Neural-network predictions for real and hypothetical materials (not first-principles results).

We ran ML-r2SCAN on an amorphous SiO2/HfO2 gate stack with 75% B–25% Lu oxide dipole layer (remark: a learned potential made the glass; this method failed a lab check; the HfO2 is largely crystalline) and found that its threshold shift is -0.185 V. We ran ML-r2SCAN on the Al4 Ge3 O12 (401) surface in C2/m and found that its surface energy is 1.29 J/m2. When a-(BaO)0.72(SiO2)0.28 is calculated with ML-r2SCAN with HSE06's shift (remark: a learned potential made the glass; this method failed a lab check), the predicted Tauc gap is 4.67 eV. When sodium bismuthate (0001) (R-3)/calcium sulfide (100) (Fm-3m) is calculated with ML-r2SCAN+rVV10 with HSE06 band edges, the valence offset (film less substrate) is -2.49 eV.